Rough figures, taken from calculations and perturbed at random.

Density functional theory with approximate HSE06 hybrid DFT puts the E(solute at interface) − E(solute in bulk Si0.25Ge0.75) for Al_Ge or Al_Si at the Ge/Si0.25Ge0.75(001) heterointerface (1.59×10¹⁴ per cm²) (remark: the alloy is an ordered stand-in) at about -0.16 eV.
Evaluating the E(solute at interface) − E(solute in bulk Si0.75Ge0.25) for Si0.75Ge0.25 on (001) Si with Sb substitution for either Ge or Si at the interface (1.69×10¹⁴ per cm²) (remark: the alloy is an ordered stand-in) with approximate r2SCAN meta-GGA gives 0.04 eV.
In the approximate r2SCAN meta-GGA description of substitutional C on Ge or Si sites at the Si0.5Ge0.5/Ge(001) interface (0.78×10¹⁴ per cm²) (remark: the alloy is an ordered stand-in), the E(solute at interface) − E(solute in bulk Si0.5Ge0.5) is -0.1 eV.
The predicted E(solute at interface) − E(solute in bulk GaAs) for Zn substituting for Al or Ga at the Al0.25Ga0.75As/GaAs(001) interface (1.56×10¹⁴ per cm²), using approximate HSE06 hybrid DFT, is about 0.02 eV.
[approximate r2SCAN meta-GGA] The solute segregation energy ΔE_seg referenced to a bulk-like site in Si for S in place of Ge or Si at the interface of Si0.5Ge0.5 on Si(110) (1.19×10¹⁴ per cm²) (remark: the alloy is an ordered stand-in) is -0.08 eV.
For reference, the approximate HSE06 hybrid DFT E(solute at interface) − E(solute in bulk In0.5Ga0.5As) for the In0.5Al0.5As/In0.5Ga0.5As(001) heterostructure with an interfacial As atom replaced by N (1.44×10¹⁴ per cm²) is about -0.7 eV.
When Si0.75Ge0.25 on (110) Si with Se substitution for either Ge or Si at the interface (1.19×10¹⁴ per cm²) (remark: the alloy is an ordered stand-in) is treated with approximate HSE06 hybrid DFT, the solute segregation energy ΔE_seg referenced to a bulk-like site in Si is -0.04 eV.
System: Fe in place of Al or Ga at the interface of AlAs on GaAs(001) (1.56×10¹⁴ per cm²); functional: approximate r2SCAN meta-GGA; E(solute at interface) − E(solute in bulk AlAs): 0.0 eV.
The table lists the approximate HSE06 hybrid DFT E(solute at interface) − E(solute in bulk Si0.75Ge0.25) for Cu_i at the Si0.75Ge0.25/Si(110) heterointerface (1.19×10¹⁴ per cm²) (remark: the alloy is an ordered stand-in) as about -0.05 eV.
Property: E(solute at interface) − E(solute in bulk GaN); system: Sc substituting for Al or Ga at the AlN/GaN(0001) interface (2.85×10¹⁴ per cm²); approximate r2SCAN meta-GGA value: -0.08 eV.
Checked the approximate r2SCAN meta-GGA E(solute at interface) − E(solute in bulk GaAs) for H_i at the AlAs/GaAs(001) heterointerface (1.56×10¹⁴ per cm²) (remark: a nearly equal site gives another shift) and got about -0.10 eV.
Within approximate HSE06 hybrid DFT, the solute segregation energy ΔE_seg referenced to a bulk-like site in Ge for the Ge/Si(111) heterojunction with O incorporated interstitially at the interface (1.95×10¹⁴ per cm²) comes to -1.35 eV.
For the Al0.5Ga0.5As/GaAs(001) heterostructure with an interfacial As atom replaced by P (1.56×10¹⁴ per cm²), approximate r2SCAN meta-GGA gives the E(solute at interface) − E(solute in bulk Al0.5Ga0.5As) as about 0.0 eV.
Estimated E(solute at interface) − E(solute in bulk In0.5Ga0.5P) for the In0.5Al0.5P/In0.5Ga0.5P(001) heterostructure with an interfacial P atom replaced by O (1.55×10¹⁴ per cm²) (approximate r2SCAN meta-GGA): -0.9 eV.
Note on the Al0.5Ga0.5As/GaAs(001) heterostructure with an interfacial As atom replaced by Bi (1.56×10¹⁴ per cm²): E(solute at interface) − E(solute in bulk Al0.5Ga0.5As) with approximate r2SCAN meta-GGA is about -0.1 eV.
Evaluating the E(solute at interface) − E(solute in bulk In0.5Al0.5As) for Sc in place of Al, Ga or In at the interface of In0.5Al0.5As on In0.5Ga0.5As(001) (1.44×10¹⁴ per cm²) with approximate r2SCAN meta-GGA gives about -0.1 eV.
For the Ge/Si(001) heterojunction with Li incorporated interstitially at the interface (1.69×10¹⁴ per cm²), the solute segregation energy ΔE_seg referenced to a bulk-like site in Si expected from approximate HSE06 hybrid DFT is -0.01 eV.
